All results below come from a machine-learned surrogate that estimates what the named method would give; none is a calculation or measurement. Some random noise has been added.

For one Li atom in an interstitial position next to the Se-on-P substitution in zinc-blende InP, the neutral-pair binding energy (positive when the pair is more stable than its separate neutral parts) at the estimated HSE06 level of theory is 0.5 eV.
Checked the estimated HSE06 association energy (energy released on pairing, with all species neutral) for P occupying one Ga site next to the O_i defect in crystalline InGaZnO4, with Ga and Zn ordered in rows and got 2.6 eV.
[estimated HSE06] The association energy (energy released on pairing, with all species neutral) for a vacancy left by a missing Cu atom paired with Ti on the Cu sublattice at nearest-neighbour distance in Cu2O is 2.2 eV.
In this work, the binding energy for a complex of the Fe_Ga substitutional defect and the N-on-As substitution at nearest-neighbour separation in zinc-blende GaAs (remark: all defects neutral) at the estimated HSE06 level is 0.1 eV.
Within estimated HSE06, the complex binding energy (sum of the two neutral formation energies minus that of the neutral pair) for a single Fe interstitial and Na on the Si sublattice in adjacent positions in the Si2N2O lattice comes to 9.00 eV.
Estimated HSE06 | a pair of adjacent defects in hafnon, HfSiO4 comprising Zn occupying one Hf site and the W_i defect | neutral binding energy (referenced to the two isolated neutral defects, positive if pairing is favoured) | 7.4 eV
The value we adopt for the estimated HSE06 binding energy (drop in energy from two distant neutral defects to one neutral pair) of an extra S atom between lattice sites adjacent to the Nb_Al substitutional defect in zinc-blende AlAs is 2.6 eV.
For the Li-on-Hf substitution and the C_O substitutional defect side by side in polar orthorhombic HfO2, we find the estimated HSE06 neutral complex binding energy to be 4.1 eV.
Estimated HSE06 | an interstitial Li atom as a nearest neighbour of Sb occupying one Te site in zinc-blende CdTe | pair binding energy (neutral charge states, negative if unbound) | about 1.9 eV
The short answer is that the estimated HSE06 association energy (energy released on pairing, with all species neutral) for C occupying one O site directly beside an interstitial F atom in La2O3 (P-3m1) is 0.4 eV.
